# Neural-network predictions for known or invented materials

When Ag3Mo on amorphous HfO2 with 4.5 O/nm² between them is calculated with ML-DFT-r2SCAN (remark: a learned potential made the glass; this method failed a lab check), the effective work function (EWF) is 5.0 eV.
We ran ML-DFT-r2SCAN on a TiCr/a-HfSiO4 gate stack (remark: a learned potential made the glass; this method failed a lab check) and found that its effective work function (EWF) is 3.9 eV.